# Machine-learning estimates for known or invented materials (not calculations)

Within ML-r2SCAN+rVV10 with HSE06 band edges, the strontium orthovanadate (0001) [R3̄m]/lead selenide (110) [Fm3̄m] heterointerface is found to have a CBM of Sr₃V₂O₈ relative to PbSe of 2.28 eV.

Within ML-HSE06, ZnN2F8 in P42/n is found to have a birefringence of 0.020.

Within ML-r2SCAN with HSE06 band edges, O-site Br (Br_O) in In₃O₉ReSi₂Sn₃ in R3m (remark: further charges may be stable) is found to have an E_CBM - E(0/-1) of 0.28 eV.

O₆SiSr₂U in P2₁/m was studied in ML-r2SCAN+U shifted to the HSE06 gap, where its long-wavelength refractive index equals 1.86.

Ba2Y8N5O5 in Pm-3 was studied in ML-r2SCAN, where its E_coh equals 6.24 eV per atom.

Within ML-HSE06, Se₅Sr₂Te in Cmm2 is found to have a birefringence of 0.950.

Within ML-r2SCAN+rVV10, AsMg₁₂O₁₉RuSn₃ in P2₁/m is found to have a net magnetic moment μ of 0.001 μB/atom.

Ni5SiC2 in I4/mcm was studied in ML-r2SCAN, where its λ at the reflectance dip equals 474 nm.

Te-site N (N_Te) in GeTe in R3m (in the growth limit that most favours this defect) was studied in ML-r2SCAN+rVV10 with HSE06 band edges (remark: further charges may be stable), where its ΔEf(q = -1) with the Fermi energy at the VBM equals 2.45 eV.

Within ML-r2SCAN, Bi₂Fe₃KMnO₁₀Sr in Imm2 is found to have an E_coh of 4.74 eV per atom.

Within ML-r2SCAN+rVV10, MnS₄Se₂W₂ in P3m1 is found to have a C13 of 9 GPa.

Within ML-r2SCAN, Ba2Te2Au15 in R-3m is found to have an imaginary permittivity ε″ at 633 nm of 15.4.

CaIn₂Pd in Cmcm was studied in ML-r2SCAN, where its Debye temperature θD equals 241 K.

Within ML-r2SCAN, Hf3PbB5 in R-3m is found to have an ε2 at 0.5 eV excluding the intraband (Drude) term of 42.5.

Within ML-r2SCAN, CTaZnZr₂ in P4/mmm is found to have a ρ·λ of 16.1 ×10⁻¹⁶ Ω m².

Cu₂MgY₂ in P4/mbm was studied in ML-r2SCAN, where its interband ε2 averaged over 800–2500 nm equals 37.1.